Neural-network predictions for materials that may not exist.

ML-r2SCAN+rVV10 run on trigonal HgSiSe [P3m1] finished: Poisson ratio (ν) = 0.322
ML-DD-r2SCANH with spin-orbit coupling run on orthorhombic Ba₃BeO₄ [Cmmm] finished: DD-r²SCANH direct–fundamental gap difference Eg,dir − Eg = 0.017 eV